A fitted model's guesses for possibly hypothetical materials

When PbHf0.25Ti0.75O3/PbTiO3 on PrScO3(001) is calculated with an ML model of a dielectric-dependent hybrid+SOC (remark: this method failed a lab check), the electron barrier from the first layer into the second is 0.01 eV.

We ran an ML model of a dielectric-dependent hybrid+SOC on LaAl0.25In0.75O3/YGa0.75Lu0.25O3 on BaTiO3(001) (remark: this method failed a lab check) and found that its electron barrier from the first layer into the second is 0.33 eV.

When PbHf0.5Ge0.5O3/CaZrO3 on PbZrO3(001) is calculated with an ML model of a dielectric-dependent hybrid+SOC (remark: this method failed a lab check), the electron barrier from the first layer into the second is 1.63 eV.

We ran an ML model of a dielectric-dependent hybrid+SOC on β-Al0.5In0.5GaO3/β-(Al0.25Ga0.75)2O3 on β-In2O3(−201) (remark: this method failed a lab check) and found that its electron barrier from the first layer into the second is -0.02 eV.

When La0.5Bi0.5Al0.75Sc0.25O3/SrSn0.5Ti0.5O3 on K0.5Ag0.5NbO3(001) is calculated with an ML model of a dielectric-dependent hybrid+SOC (remark: this method failed a lab check), the electron barrier from the first layer into the second is 0.49 eV.

When CaHf0.5Ti0.5O3/KNb0.5Sb0.5O3 on YAl0.5Sc0.5O3(001) is calculated with an ML model of a dielectric-dependent hybrid+SOC (remark: this method failed a lab check), the electron barrier from the first layer into the second is -0.36 eV.

We ran an ML model of a dielectric-dependent hybrid+SOC on β-Al0.5In0.25Ga1.25O3/β-(Al0.75Ga0.25)2O3 on β-Ga2O3(001) (remark: this method failed a lab check) and found that its electron barrier from the first layer into the second is 1.07 eV.

We ran an ML model of a dielectric-dependent hybrid+SOC on β-Al0.25In0.5Ga1.25O3/β-(Al0.125Ga0.875)2O3 on β-Ga2O3(−201) (remark: this method failed a lab check) and found that its electron barrier from the first layer into the second is 0.22 eV.

When Sr0.5Ca0.5TiO3/K0.5Ag0.5NbO3 on PrScO3(001) is calculated with an ML model of a dielectric-dependent hybrid+SOC (remark: this method failed a lab check), the electron barrier from the first layer into the second is -0.61 eV.

We ran an ML model of a dielectric-dependent hybrid+SOC on β-(Al0.375Ga0.625)2O3/β-(Al0.625Ga0.375)2O3 on β-AlIn0.25Ga0.75O3(010) (remark: this method failed a lab check) and found that its electron barrier from the first layer into the second is 0.53 eV.

We ran an ML model of a dielectric-dependent hybrid+SOC on Ba0.5Pb0.5Zr0.25Hf0.75O3/BaHf0.5Sn0.5O3 on PrScO3(001) (remark: this method failed a lab check) and found that its electron barrier from the first layer into the second is 1.75 eV.

We ran an ML model of a dielectric-dependent hybrid+SOC on β-AlIn0.25Ga0.75O3/β-(In0.125Ga0.875)2O3 on β-Al0.75Ga1.25O3(001) (remark: this method failed a lab check) and found that its electron barrier from the first layer into the second is -0.73 eV.

We ran an ML model of a dielectric-dependent hybrid+SOC on K0.5Na0.5SbO3/PbTiO3 on KTa0.75Nb0.25O3(001) (remark: this method failed a lab check) and found that its electron barrier from the first layer into the second is 2.04 eV.

We ran an ML model of a dielectric-dependent hybrid+SOC on KSbO3/LaGaO3 on KTa0.25Sb0.75O3(001) (remark: this method failed a lab check) and found that its electron barrier from the first layer into the second is 3.95 eV.

We ran an ML model of a dielectric-dependent hybrid+SOC on Ba0.5Sr0.5HfO3/Ba0.5Sr0.5TiO3 on GdScO3(001) (remark: this method failed a lab check) and found that its electron barrier from the first layer into the second is -1.93 eV.

When PbHf0.75Sn0.25O3/SrSnO3 on YScO3(001) is calculated with an ML model of a dielectric-dependent hybrid+SOC (remark: this method failed a lab check), the electron barrier from the first layer into the second is -0.05 eV.

When SrTiO3/PbSnO3 on KNbO3(001) is calculated with an ML model of a dielectric-dependent hybrid+SOC (remark: this method failed a lab check), the electron barrier from the first layer into the second is 0.05 eV.

We ran an ML model of a dielectric-dependent hybrid+SOC on La0.5Bi0.5InO3/K0.5Na0.5Ta0.75Nb0.25O3 on AgTaO3(001) (remark: this method failed a lab check) and found that its electron barrier from the first layer into the second is -1.27 eV.

When Sr0.5Ca0.5SnO3/KTaO3 on BiScO3(001) is calculated with an ML model of a dielectric-dependent hybrid+SOC (remark: this method failed a lab check), the electron barrier from the first layer into the second is -0.29 eV.

We ran an ML model of a dielectric-dependent hybrid+SOC on β-Al0.25In0.5Ga1.25O3/β-Al1.25In0.5Ga0.25O3 on β-Al1.25In0.5Ga0.25O3(−201) (remark: this method failed a lab check) and found that its electron barrier from the first layer into the second is 0.64 eV.

When KTaO3/Ba0.5Pb0.5Zr0.75Ti0.25O3 on Ba0.5Pb0.5TiO3(001) is calculated with an ML model of a dielectric-dependent hybrid+SOC (remark: this method failed a lab check), the electron barrier from the first layer into the second is 0.59 eV.

When CaHfO3/NaTa0.5Sb0.5O3 on LaAl0.75Ga0.25O3(001) is calculated with an ML model of a dielectric-dependent hybrid+SOC (remark: this method failed a lab check), the electron barrier from the first layer into the second is -1.50 eV.

When SrSnO3/KTaO3 on PrScO3(001) is calculated with an ML model of a dielectric-dependent hybrid+SOC (remark: this method failed a lab check), the electron barrier from the first layer into the second is -0.18 eV.

We ran an ML model of a dielectric-dependent hybrid+SOC on K0.5Na0.5TaO3/BiScO3 on Sr0.5Pb0.5ZrO3(001) (remark: this method failed a lab check) and found that its electron barrier from the first layer into the second is 0.36 eV.